Q: What does ML-HSE06+SOC give for the In0.1875Ga0.8125As0.3125Sb0.6875/InAlAs (In fraction 0.6875) heterojunction (substrate: InAs(110)) (remark: this method failed a lab check)?
A: The conduction band step from In0.1875Ga0.8125As0.3125Sb0.6875 to In0.6875Al0.3125As is -0.2 eV.

Task: estimate the ML-HSE06+SOC result for the InGaAs (In fraction 0.625)/AlAsP (P fraction 0.4375) heterojunction (substrate: InP(001)) (remark: this method failed a lab check).
Answer: conduction band step from In0.625Ga0.375As to AlAs0.5625P0.4375 0.5 eV

Task: estimate the ML-HSE06+SOC result for the In0.0625Al0.9375As0.9375P0.0625/In0.375Al0.625As0.5P0.5 heterojunction (substrate: GaAs(001)) (remark: this method failed a lab check).
Answer: conduction band step from In0.0625Al0.9375As0.9375P0.0625 to In0.375Al0.625As0.5P0.5 0.0 eV

Q: What does ML-HSE06+SOC give for the AlGaAs (Al fraction 0.5)/GaAsP (P fraction 0.375) heterojunction (substrate: GaAs(001)) (remark: this method failed a lab check)?
A: The conduction band step from Al0.5Ga0.5As to GaAs0.625P0.375 is -0.2 eV.